# Estimates from a network trained on simulations for materials that may not exist (not calculations)

Task: estimate the ML-r2SCAN result for monoclinic PdSeS$_{4}$ (space group No. 14).
Answer: electron effective mass 0.9 m0

Q: What does ML-r2SCAN give for orthorhombic Sr$_{3}$Hf$_{8}$Zn$_{9}$Sn$_{9}$Ru$_{27}$ (space group No. 71)?
A: The enthalpy of formation is -0.4 eV/atom.

Task: estimate the ML-r2SCAN result for Zn and Zr on each other's sites in monoclinic ZnZrSi$_{2}$O$_{7}$ (space group No. 5) (charge: 0).
Answer: total energy change on exchanging the positions of two nearby atoms 1.2 eV

Q: What does ML-r2SCAN and HSE06 give for Be2ZnSeO5 (space group Imm2)?
A: The total (electronic + ionic) dielectric constant is 8.